Formula & Symmetry & System & Theory & Remark & E$_{vac}$ − E$_{VBM}$ [eV] \\
\hline
TeO3 & R-3c & (10-11) surface, from the bulk band edges & ML-r2SCAN & - & 8.73 \\
zinc cobaltite (ZnCo$_{2}$O$_{4}$) & Imma, No. 74 & (011) surface plane, from the bulk band edges & ML-r2SCAN & - & 4.45 \\
indium gallium zinc oxide (ZnInGaO$_{4}$) & Cmcm, No. 63 & (001) surface plane, from the bulk band edges & ML-HSE06 & - & 6.78 \\
cesium lithium chloride CsLi$_{3}$Cl$_{4}$ & Cmcm, No. 63 & (150) surface plane, from the bulk band edges & ML-HSE06 & - & 7.63 \\
cesium rubidium beryllium arsenide Cs$_{2}$Rb$_{2}$BeAs$_{2}$ & R$\bar{3}$m, No. 166 & (0001) surface plane, from the bulk band edges & ML-HSE06 & - & 2.02 \\
bismuth iridium oxide Bi$_{6}$IrO$_{12}$ & R$\bar{3}$, No. 148 & (11$\bar{2}$0) surface plane, from the bulk band edges & ML-r2SCAN & - & 4.57 \\
Sc2O3 & Pbcn & (111) surface, from the bulk band edges & ML-HSE06 & - & 7.47 \\
Bi$_{3}$S$_{4}$Cl & R3m, No. 160 & (01$\bar{1}$8) surface plane, from the bulk band edges & ML-HSE06 & - & 5.96 \\
magnesium zinc phosphide Mg$_{2}$ZnP$_{2}$ & P2$_{1}$/m, No. 11 & (001) surface plane, from the bulk band edges & ML-HSE06 & - & 4.29 \\
Ca$_{2}$PbTiSi$_{2}$O$_{10}$ & P$\bar{1}$, No. 2 & (01$\bar{1}$) surface plane, from the bulk band edges & ML-r2SCAN & - & 7.42 \\
Be$_{2}$SeS & I$\bar{4}$2d, No. 122 & (001) surface plane, from the bulk band edges & ML-HSE06 & - & 6.57 \\
praseodymium copper antimonide Pr$_{3}$Cu$_{3}$Sb$_{4}$ & I$\bar{4}$3d, No. 220 & (110) surface plane, from the bulk band edges & ML-r2SCAN & 4f levels left out & 4.36 \\
calcium dysprosium palladium oxide CaDy$_{2}$PdO$_{5}$ & P4/mbm, No. 127 & (100) surface plane, from the bulk band edges & ML-r2SCAN & 4f levels left out & 3.59 \\
silver niobium oxide AgNb$_{3}$O$_{8}$ & Ibam, No. 72 & (101) surface plane, from the bulk band edges & ML-r2SCAN & - & 7.01 \\
lithium lanthanum fluoride Li$_{3}$LaF$_{6}$ & P2$_{1}$/m, No. 11 & (001) surface plane, from the bulk band edges & ML-r²SCAN+U & - & 8.25 \\
GdSc$_{3}$(BO$_{3}$)$_{4}$ & P$\bar{1}$, No. 2 & (1$\bar{1}$2) surface plane, from the bulk band edges & ML-r2SCAN & - & 7.24 \\
rubidium rhodium iridium iodide Rb$_{3}$RhIrI$_{9}$ & P$\bar{6}$m2, No. 187 & (10$\bar{1}$0) surface plane, from the bulk band edges & ML-HSE06 & - & 5.73 \\
K7SrAl8O15N & P-1 & (011) surface, from the bulk band edges & ML-HSE06 & - & 4.37 \\
calcium chromate (CaCrO$_{4}$) & Cmcm, No. 63 & (011) surface plane, from the bulk band edges & ML-r2SCAN & - & 7.90 \\
potassium calcium gallium phosphide K$_{3}$Ca$_{3}$GaP$_{4}$ & P6$_{3}$mc, No. 186 & (10$\bar{1}$0) surface plane, from the bulk band edges & ML-HSE06 & - & 2.39 \\
hafnium molybdenum nitride Hf$_{3}$MoN$_{6}$ & Ibca, No. 73 & (111) surface plane, from the bulk band edges & ML-r2SCAN & - & 5.51 \\
Sr$_{2}$BN$_{2}$Br & Pnma, No. 62 & (101) surface plane, from the bulk band edges & ML-r2SCAN & - & 3.69 \\
lanthanum niobate (LaNbO$_{4}$) & P2$_{1}$/c, No. 14 & (001) surface plane, from the bulk band edges & ML-r2SCAN & - & 6.40 \\
CsPrMgTe3 & Cmcm & (131) surface, from the bulk band edges & ML-r2SCAN & 4f levels left out & 4.86 \\